Machine-learning estimates, not calculations

At the ML-estimated r²SCAN+rVV10 level, Cu(111) on B-ended ScB2(0001) (aluminium diboride structure) (remark: this method has passed no lab check, and failed one on pairs that react) shows an interfacial cleavage energy of 4.21 J/m^2. At the ML-estimated r²SCAN+rVV10 level, ZrGe₂(021) grown on Pt₂B(0001) shows a work of separation (WoS) of 3.09 J/m^2. At the ML-estimated r²SCAN+rVV10 level, TaGe₂(0001) grown on SrCuAs(112̄0) (remark: this method failed a lab check: work of separation) shows a work of separation (WoS) of 1.77 J/m^2. At the ML-estimated r²SCAN+rVV10 level, NiAl(110) grown on VH₂(111) shows a work of separation (WoS) of 2.35 J/m^2. At the ML-estimated r²SCAN+rVV10 level, CrB(010) grown on ZrN(100) shows a work of separation (WoS) of 2.95 J/m^2. According to ML-estimated r²SCAN+rVV10, Fm-3m HoS(100) on Fm-3m Co(100) has a work of separation (WoS) of 2.11 J/m^2. At the ML-estimated r²SCAN+rVV10 level, monoclinic Ga₂O₃(100) grown on cubic CsPbBr₃(100) shows a work of separation (WoS) of 0.47 J/m^2. At the ML-estimated r²SCAN+rVV10 level, Pt₂Si(100) grown on TaO₂(100) shows a work of separation (WoS) of 1.09 J/m^2. At the ML-estimated r²SCAN+rVV10 level, Zr(101̄0) grown on Ta(110) shows a work of separation (WoS) of 4.23 J/m^2. According to ML-estimated r²SCAN+rVV10, HfTe₅(010) grown on La₂O₂S(0001) (remark: this method failed a lab check: work of separation) has a work of separation (WoS) of 0.31 J/m^2. According to ML-estimated r²SCAN+rVV10, Pbcn W2C(010) on Fm-3m Au(110) has a work of separation (WoS) of 3.19 J/m^2. According to ML-estimated r²SCAN+rVV10, PtSn₂(111) grown on PtO₂(010) (remark: this method failed a lab check: work of separation) has a work of separation (WoS) of 2.33 J/m^2.